These calculated values have been blurred a little, so none is exact.

Q: What is the approximate DFT-HSE06 shift of the band offsets (In0.25Ga0.75N less GaN) for substitutional As on the N site at the In0.25Ga0.75N/GaN(0001) interface (2.85·10¹⁴ at./cm²)? A: -0.16 eV.
In the case of substitutional Sb on the As site at the Al0.5Ga0.5As/GaAs(001) interface (0.78·10¹⁴ at./cm²), the shift of the band offsets (Al0.5Ga0.5As less GaAs) from approximate DFT-r2SCAN is 0.0 eV.
In this work, the shift of the band offsets (In0.5Ga0.5As less InP) for the Sb-for-As or Sb-for-P substitution at the heterointerface of In0.5Ga0.5As on (001)-oriented InP (1.43·10¹⁴ at./cm²) at the approximate DFT-r2SCAN level is 0.03 eV.
What does approximate DFT-r2SCAN give for the shift of the band offsets (GaAs less Ge) of Si_Ge at the GaAs/Ge(001) heterointerface (0.78·10¹⁴ at./cm²)? 0.0 eV.
Approximate DFT-HSE06 predicts the shift of the band offsets (AlAs less GaAs) for substitutional Sb on the As site at the AlAs/GaAs(001) interface (1.56·10¹⁴ at./cm²) to be -0.03 eV.
In approximate DFT-r2SCAN, the shift of the band offsets (Al0.25Ga0.75As less GaAs) associated with the Fe-for-Al or Fe-for-Ga substitution at the heterointerface of Al0.25Ga0.75As on (001)-oriented GaAs (1.56·10¹⁴ at./cm²) is 0.0 eV.
